Zn4CdTe2Se2S [Imm2] was studied in ML-r2SCAN, where its conduction-band effective mass equals 0.138 m0. C13H10NO2P [C2] was studied in ML-r2SCAN+rVV10, where its conduction-band effective mass equals 5.8 m0. Within ML-r2SCAN+rVV10, C18H28N4O2S2Ge [P-1] is found to have a conduction-band effective mass of 6.8 m0. Within ML-r2SCAN+rVV10, KSmSe2 [R-3m] is found to have a conduction-band effective mass of 0.52 m0. PdSc2O4 [Pbcn] was studied in ML-r2SCAN, where its conduction-band effective mass equals 1.81 m0. RbZn2Cl5 [Ima2] was studied in ML-r2SCAN+rVV10, where its conduction-band effective mass equals 0.47 m0. C8H10ClN3O [P-1] was studied in ML-r2SCAN+rVV10, where its conduction-band effective mass equals 5.9 m0. Ca2FeGeO4 [P1] was studied in ML-r2SCAN+U, where its conduction-band effective mass equals 0.98 m0.